| formula | functional | remark | result |
|---|---|---|---|
| a-Lu0.9Ca0.1O1.45/Si stack | ML-r²SCAN with hybrid band edges | a learned potential made the glass; this method failed a lab check | conduction-edge offset (Lu0.9Ca0.1O1.45 relative to Si) 1.62 eV |
| a-Be0.7Y0.3O1.15/4H-SiC stack | ML-r²SCAN with hybrid band edges | a learned potential made the glass; this method failed a lab check | conduction-edge offset (Be0.7Y0.3O1.15 relative to 4H-SiC) 1.20 eV |